Rough figures, taken from calculations and perturbed at random.

Approximate r²SCAN+rVV10 with HSE06 band edges | 1L-WSeS/1L-GaSe (remark: this method failed a lab check: barrier for holes) | valence band offset (GaSe relative to WSeS) | -0.8 eV
The electron barrier height shift obtained with approximate r²SCAN (VASP, relaxed) for Se for Si in the film (site 1, with 4 Ti and 3 Ge as neighbours) at a contact of amorphous Ti0.62(Si,Ge)0.38 on Si0.5Ge0.5, sample 3 is -0.08 eV.
As for monolayer SnS/PtTe2, the unrelaxed interfacial cleavage energy with approximate r²SCAN+rVV10 comes out at about 0.36 J m⁻².
Going by approximate HSE06, the E_bind for Fermi energy at the conduction band edge (energy released on pairing) for Ti-site Mg neighboring Ti-site Mg in anatase TiO2 (I41/amd, No. 141) should be -0.18 eV.
Based on approximate r²SCAN (VASP, relaxed), the electron barrier height shift for the antimony dopant at void site 2, surrounded by 3 Ti and 6 Si atoms, in an amorphous Ti0.50Si0.50 contact layer on silicon (wide sample 7) is estimated at 0.17 eV.
